Surrogate-model predictions

ML-predicted DFT-r2SCAN run on Sc2O3 in Ia-3, Mo migration by the vacancy mechanism, bixbyite, on Sc's site, paired with a vacancy of Sc, charge -2 finished: migration barrier = 3.23 eV
surrogate DFT-HSE06 run on HfO2 in Pca21, P on O's site next to W on Hf's site finished: pairing energy (P_O^{-1} + W_Hf^{-1} → (P_O-W_Hf)^{-2}, energy released on pairing) = 0.69 eV
ML-estimated DFT-HSE06 run on alpha-quartz SiO2 in P3221, interstitial K next to interstitial Na finished: pairing energy (K_i^{-1} + Na_i^{+1} → (K_i-Na_i)^{0}, energy released on pairing) = 1.94 eV
ML-DFT-HSE06 run on 2H-molybdenum disulphide in P6_3/mmc, no. 194, interstitial manganese neighboring tungsten at the molybdenum position (Mn_i–W_Mo) finished: pairing energy (W_Mo^{0} + Mn_i^{0} → (W_Mo-Mn_i)^{0}, energy released on pairing) = 0.05 eV
ML-estimated DFT-HSE06 run on wurtzite aluminum nitride in P6_3mc, no. 186, interstitial nickel neighboring interstitial lithium (Ni_i–Li_i) (remark: shallow levels aren't counted) finished: (+3/+2) charge transition level above the VBM = 0.61 eV
ML-DFT-r2SCAN run on garnet Y3Al5O12, diffusion of interstitial lanthanum, q=+3 finished: migration barrier = 1.69 eV
surrogate DFT-HSE06 run on Cu2O in Pn-3m, Cl on O's site next to Sr on Cu's site finished: pairing energy (Cl_O^{-1} + Sr_Cu^{+1} → (Cl_O-Sr_Cu)^{0}, energy released on pairing) = 0.84 eV
ML-estimated DFT-HSE06 run on hexagonal germania, interstitial beryllium neighboring hafnium at the germanium position (Be_i–Hf_Ge) (remark: shallow levels aren't counted) finished: (+2/0) charge transition level above the VBM = 4.4 eV